Estimates, from a fitted model

Columns: ML-estimated forbidden gap [electron volts]; ML-estimated highest phonon frequency [THz]
MoBrO is 1.9 19.4
Cs4Ge3PbI12 is 1.5 4.97
Sn3PtI12Cl4 is 1.3 8.31
Cs0.9Tl0.1InTe2 is 1.7 5.68
W0.98Ta0.02Se2 is 1.6 9.34
Mn0.5Zn1.5O3 is 1.6 22.9
Cd0.4Mg0.6O is 4.1 16.1
Cu2ZnSn0.62Ge0.38S4 is 1.7 11.3
CeMg3P3 is 0.9 10.8
Al0.02In0.98P is 1.4 10.4
Mg3Sb1.44Bi0.56 is 0.34 7.50
ZnSc2S0.8Se3.2 is 1.5 9.85
BaSnN2 [R-3m] is 1.7 19.7
MgMo2O14S2Sm2 is 3.5 33.6
ZnIn1.96Sc0.04Se4 is 1.8 7.20
Tb2CdO4 [I4/mmm] is 3.6 17.9
SnBi3.85Sb0.15Te7 is 0.19 4.23
LaPrCr2S6 is 1.0 11.3
CeHo3Te6 is 0.63 5.15
Cd12Ag2Te10S3 is 1.3 8.45
NaAg7Se4 is 0.62 6.50
Dy2Mo2S7 is 1.0 12.7
Li2Be4Al3.99Sc0.01O11 is 8.6 29.4
ZrBr4 is 3.7 8.61